Estimates, from a fitted model

Columns: ML-estimated Debye temperature [K]; ML-estimated atomic volume [Å³]; ML-estimated melting temperature T_m [K]; ML-estimated compression modulus [GPa]
Sc₃Ge: 380, 21.3, 1905, 73
Sc₄CdB: 380, 20.0, 1433, 79
Co₃LuSi₂: 500, 13.31, 1906, 183
YbDy2Si4Ru4: 310, 17.02, 1991, 143
Ta₀.₅₉Mo₀.₄₁B₂: 680, 8.69, 2934, 309
Ba₂CuTe₀.₀₅W₀.₉₅O₆: 340, 13.33, 1949, 124
TaGd₃: 180, 28.7, 1561, 49.4
RhNiCuSn: 330, 13.86, 1414, 172
Sn₀.₇Y₀.₃: 260, 25.7, 1325, 63
Co0.96Tm0.04Se2: 330, 17.06, 1295, 91
cubic Pd₀.₀₉Rh₀.₉₁ (Fm3̄m): 440, 13.88, 2008, 252
CaBaSi₃: 340, 25.0, 1423, 49.5
Pd3Pb2: 190, 18.72, 1042, 109
LaPd₀.₅B₁.₅: 330, 16.46, 1727, 109
SnAg₂CdSe₃S: 170, 26.5, 1089, 45.7
RuHfGe: 350, 16.21, 2172, 196
Cr₀.₂₆Os₁.₇₄As: 310, 14.62, 1850, 254
Ir₄LaAs₁₂: 330, 18.66, 1684, 144
Pt₂AlLu₂: 230, 19.39, 1929, 128
Sc₀.₈Zr₀.₂Os₂: 320, 16.32, 2581, 257
PbY2NiO5: 340, 13.36, 1988, 125
Sr₂CuTe₀.₉Mo₀.₁O₆: 390, 12.48, 1685, 128
Sr₂V₃As₂S₂: 310, 19.79, 1802, 71
Sn₄Al₂S: 240, 25.1, 724, 53
Ta₀.₆Pt₀.₄: 280, 16.67, 2489, 268
cubic TeW₂ (Fd3̄m): 180, 19.59, 1953, 90
GaCaSi₃: 410, 20.1, 1110, 69
Sc₃P₈Ir₃: 410, 15.83, 1702, 168
Al0.99Ga0.01: 430, 16.67, 890, 76
YAs₂Pt: 260, 19.41, 1560, 116
Au₀.₇₉Yb₀.₂₁: 160, 18.45, 1417, 126
RuCeC₂: 370, 13.81, 1941, 166